Surrogate-model predictions

{"formula": "monoclinic hafnium dioxide", "case": "Fe-Zr pair (Fe_i–Zr_Hf)", "xc": "ML-predicted hybrid DFT (HSE06)", "association energy (energy cost of separating the pair) for neutral defects [eV]": 0.08}
{"formula": "4H-carborundum", "sg": "P63mc, no. 186", "case": "K-Be pair (K_Si–Be_Si)", "xc": "surrogate hybrid DFT (HSE06)", "association energy (energy cost of separating the pair) for (Be_Si-K_Si)^0 from Be_Si^- + K_Si^+ [eV]": 1.87}
{"formula": "sapphire (aluminium oxide)", "case": "Te-La pair (Te_O–La_Al)", "xc": "ML-hybrid DFT (HSE06)", "remark": "shallow levels aren't counted", "(4+/3+) level relative to the valence band maximum [eV]": 0.78}
{"formula": "wurtzite GaN", "sg": "P63mc", "case": "Cu on Ga's site next to interstitial Be", "xc": "estimated hybrid DFT (HSE06)", "association energy (energy cost of separating the pair) for (Cu_Ga-Be_i)^+ from Cu_Ga^- + Be_i^2+ [eV]": 1.89}
{"formula": "cubic gallium monoarsenide", "case": "Ga-C pair (Ga_As–C_As)", "xc": "surrogate hybrid DFT (HSE06)", "association energy (energy cost of separating the pair) for (C_As-Ga_As)^0 from C_As^- + Ga_As^+ [eV]": 0.48}
{"formula": "monoclinic ZrO2", "sg": "P21/c", "case": "Ga on Zr's site next to interstitial C", "xc": "estimated hybrid DFT (HSE06)", "association energy (energy cost of separating the pair) for neutral defects [eV]": 3.67}
{"formula": "diamond cubic elemental silicon", "case": "Sn-Sc pair (Sn_Si–Sc_Si)", "xc": "ML-estimated hybrid DFT (HSE06)", "remark": "shallow levels aren't counted", "(0/-) level relative to the valence band maximum [eV]": 0.48}